Within ML-r2SCAN+rVV10 with HSE06 band edges, antisite Ag on the Zn sublattice in tetragonal Ag2ZnSiTe4 (space group No. 121) (in the growth that favours it most) (remark: further charges may be stable) is found to have a formation energy (EF = Eg/2) of -0.1 eV. Within ML-r2SCAN with HSE06 band edges, Cd on Dy's site in DyBi2O4I (space group P4/mmm) (in the growth that favours it most) (remark: further charges may be stable) is found to have a formation energy (EF = Eg/2) of 1.0 eV. an InGaAs (50% In)/GaAsP (31.25% P) heterostructure, pseudomorphic on Al0.25Ga0.75As(001) was studied in ML-HSE06+SOC (remark: this method failed a lab check), where its conduction band offset ΔEc (positive if lower in In0.5Ga0.5As) equals 0.5 eV. Within ML-DFT-r2SCAN, tetragonal Ba3La4Mn5In2P6Ru5 (space group No. 139) is found to have a ΔHf of -0.9 eV per atom. Within ML-r2SCAN+rVV10 with HSE06 band edges, ScPd3 (111) on SrMg2Sb2 (0001), lattice match 2 (remark: this method failed a lab check) is found to have an electron barrier height of 0.5 eV. Within ML-r2SCAN+rVV10, the Y_S + S_Y antisite pair in monoclinic YSc3Se4S2 (space group No. 5) (charge: 0) is found to have a swap energy ΔE_swap for two nearby atoms of 6.3 eV. Within ML-r2SCAN+rVV10 with HSE06 band edges, YZn (100) on BaSiN2 (010) (remark: this method failed a lab check) is found to have an electron barrier height of 2.4 eV. Within ML-r2SCAN+rVV10, amorphous Co46Si31H23 at 1.946 g/cm³ (remark: a learned potential made the glass) is found to have a Young's modulus (Y) of 145 GPa. NbAu2 (10-10) on La2TiO5 (001) was studied in ML-r2SCAN+rVV10 with HSE06 band edges (remark: this method failed a lab check), where its electron barrier height equals 0.7 eV. a ReSi/6H-SiC (0001) Schottky junction was studied in ML-r2SCAN with HSE06 band edges (remark: this method failed a lab check), where its electron barrier height equals 1.0 eV. crystalline TaVN2 on amorphous Al2O3 with 7 O/nm² between them was studied in ML-DFT-r2SCAN (remark: a learned potential made the glass; this method failed a lab check), where its effective work function equals 5.8 eV. Substitutional Br on the S site in lapieite (CuNiSbS3) was studied in ML-r2SCAN with HSE06 band edges (remark: further charges may be stable), where its (+/0) donor level above the valence band equals 0.9 eV. Within ML-r2SCAN+rVV10, monolayer Bi2Se3 on Ti(10-10) is found to have an unrelaxed W_sep of 6.0 J/m^2. Within ML-r2SCAN+rVV10, amorphous Ni51Al49 oxynitride with 63% N (remark: a learned potential made the glass) is found to have a material density of 4.3 g/cm^3. Rb2SrSnS4 (space group P21212) (temperature: 300) was studied in ML-r2SCAN+rVV10, where its mean κ_lat at room temperature with no phonon–isotope scattering (r2SCAN phonon BTE) equals 0.8 W m⁻¹ K⁻¹. Within ML-DFT-r2SCAN, the largely disordered PtY/a-HfSiO4 interface (remark: a learned potential made the glass; this method failed a lab check) is found to have an effective work function of 3.7 eV.